- melt-quenched amorphous Si21.2Al6.3Y6Zr3.7O51.4N11.3: ML-r²SCAN+rVV10 (remark: a learned potential made the glass) Young modulus 111 GPa
- GaSc(BO3)2(130) (space group C2, No. 5), from the bulk band edges: ML-DFT-HSE06 valence band maximum below the vacuum level 8.71 eV
- scandium titanium aluminum germanide (Sc5Ti5Al3Ge3) (space group Cmcm, No. 63), Sc–Ge antisite pair, charge: 0: ML-DFT-r2SCAN E_f (close antisite pair) 2.50 eV
- I-42d ZnCN2(110) on P3221 SiO2(01-11): ML-r²SCAN+rVV10 with HSE06 band edges valence band discontinuity ΔEv (positive if higher in ZnCN2) 2.02 eV
- Al0.3125Ga0.6875As0.5P0.5/GaAs1−xPx (x = 0.25) heterojunction grown on Al0.625Ga0.375P(001): ML-HSE06 with spin–orbit coupling (remark: this method failed a lab check) conduction band discontinuity ΔEc (positive if higher in GaAs0.75P0.25) 0.16 eV
- La2CuSnSe5 (space group Cmc21): ML-DFT-HSE06 estimated bandgap energy 0.00 eV
- Ca4Lu3GeF21 (space group C2/m, No. 12): ML-DFT-HSE06 estimated bandgap energy 8.62 eV
- intermetallic Pd5Ag4Au(111) (space group P4/mmm, No. 123): ML-DFT-r2SCAN E_vac − EF 4.84 eV
- Sr5La3Y2Sn2Ir3O30 (space group P-1, No. 2): ML-DFT-HSE06 estimated bandgap energy 1.33 eV
- lithium praseodymium sulfide (LiPrS2) (space group R-3m, No. 166), interstitial praseodymium (Pr_i): ML-DD-RSH-CAM (remark: further charges may be stable; 4f levels left out) (+1/0) CTL above the VBM 3.05 eV
- melt-quenched amorphous Al19.6Y14.9Sr8.1O52.9N4.6: ML-r²SCAN+rVV10 (remark: a learned potential made the glass) Young modulus 102 GPa
- LaCu3 (space group Cmcm), (150) surface: ML-r²SCAN+D4 E_vac − EF 3.16 eV
- ZnS1−xTex (x = 0.0625)/InxAl1−xP (x = 0.875) heterojunction grown on AlAs0.99Sb0.01(110): ML-HSE06 with spin–orbit coupling (remark: this method failed a lab check) conduction band discontinuity ΔEc (positive if higher in In0.875Al0.125P) 0.03 eV
- barium calcium titanium oxide (Ba3Ca5Ti3O14) (space group Cmmm, No. 65), (010)-oriented surface: ML-DFT-r2SCAN E_surf 0.84 J/m^2
- CuZnGeO4 (space group Cmmm, No. 65), 300 K: ML-DFT-r2SCAN lattice contribution to thermal conductivity in the isotopically pure limit 10.8 W m-1 K-1
- Zn(0001) on a C(001) (diamond structure) substrate: ML-r²SCAN+rVV10 with HSE06 band edges electron injection barrier 4.34 eV